Rough figures, taken from calculations and perturbed at random

[approximate HSE06 hybrid DFT] 4H-SiC (P6_3mc), defect pair of a P-on-C substitution and the Si vacancy (remark: P_C–v_Si(0) can rearrange into a lower defect; P_C–v_Si can rearrange into a lower defect; v_Si can rearrange into a lower defect): binding energy (positive if they attract) (Fermi level at mid-gap) = 2.28 eV
[approximate HSE06 hybrid DFT] theta-Al2O3 (C2/m), defect pair of a F-on-O substitution and a Mg-on-Al substitution: binding energy (positive if they attract) (Fermi level at mid-gap) = 1.13 eV
[approximate r2SCAN meta-GGA] GaN, In diffusing interstitially, q=+1 (remark: In r2SCAN a form with the displaced host atom further from the guest, or the host further rearranged, lies up to 0.2 eV below the lowest compact form): migration barrier (within the (0 0 1) plane) = 1.61 eV
[approximate HSE06 hybrid DFT] HfO2 (Pca21), F on O's site next to N on O's site (remark: F_O–N_O(+5) may not be converged): transition level above valence band (+5/+4) = 0.74 eV
[approximate HSE06 hybrid DFT] monoclinic ZrO2 (P21/c), Hf on Zr's site next to Nb on Zr's site: binding energy (positive if they attract) (Fermi level at the host's own trapped hole's level) = -0.14 eV
[approximate HSE06 hybrid DFT] alpha-quartz SiO2 (P3221), Ga on Si's site next to P on Si's site: binding energy (positive if they attract) (Ga_Si(-1) + P_Si(+1) → Ga_Si–P_Si(0)) = 0.89 eV
[approximate HSE06 hybrid DFT] GaAs, defect pair of a Si-on-As substitution and the Li interstitial: binding energy (positive if they attract) (Si_As(-1) + Li_i(+1) → Si_As–Li_i(0)) = 0.13 eV